ML estimates:

At the ML-r²SCAN with HSE06 band edges level, F on O's site in Lu6WO12 [R-3] (remark: further charges may be stable) shows a transition level above valence band (+1/0) of 3.45 eV. At the ML-r²SCAN with HSE06 band edges level, a Sn vacancy in orthorhombic hafnium tin oxide HfSn3O8 [Cmmm, No. 65] (remark: further charges may be stable) shows a transition level above valence band (+1/0) of 1.24 eV.